Estimates for ideal, clean interfaces

Compound	Functional	Remark	Work of separation [J/m²]
P21/c Pd7Se2(001) on Pm-3m ErMg(100)	ML-r²SCAN+rVV10	-	4.4
F-43m BAs(110) on P-43n Ag3PO4(110)	ML-r²SCAN+rVV10	-	1.3
Pm-3m FeCo(110) on P63/mmc Be(10-10)	ML-r²SCAN+rVV10	-	4.3
hexagonal ZnO(10$\bar{1}$0) covered by hexagonal WN(10$\bar{1}$0)	ML-r²SCAN+rVV10	this method failed a lab check: work of separation	1.4
Fd-3m YNi2(100) on Pm-3m LiTl(100)	ML-r²SCAN+rVV10	-	2.1
sulvanite-type Cu$_3$TaTe$_4$(100) covered by cubic TbHg(100)	ML-r²SCAN+rVV10	this method failed a lab check: work of separation	1.9
tetragonal AlGaAs$_2$(100) [zincblende (110)] covered by hexagonal FeSn(10$\bar{1}$0)	ML-r²SCAN+rVV10	this method failed a lab check: work of separation	1.2
cubic LaPt$_2$(111) covered by cubic Sc$_3$InN(111)	ML-r²SCAN+rVV10	-	2.9
oP$_{10}$-CrB$_4$(100) covered by tetragonal WSi$_2$(001)	ML-r²SCAN+rVV10	-	4.5
cubic CuI(110) covered by cubic YH$_2$(110)	ML-r²SCAN+rVV10	this method failed a lab check: work of separation	1.1
L10 NbIr(100) covered by cubic TiW(111) [bcc (111)]	ML-r²SCAN+rVV10	-	5.9
orthorhombic Rb$_2$PtS$_2$(011) covered by trigonal SrZn$_2$P$_2$(0001)	ML-r²SCAN+rVV10	-	0.5
Fm-3m YH2(111) on I41/amd GdVO4(100)	ML-r²SCAN+rVV10	this method failed a lab check: work of separation	1.4
hexagonal WC(10$\bar{1}$1) covered by cubic Pd$_3$Sn(111)	ML-r²SCAN+rVV10	-	3.4
rhombohedral Sb(0001) covered by δ-NbN(100)	ML-r²SCAN+rVV10	-	0.8
perovskite KMgH$_3$(100) covered by hexagonal YB$_2$(11$\bar{2}$0)	ML-r²SCAN+rVV10	this method failed a lab check: work of separation	1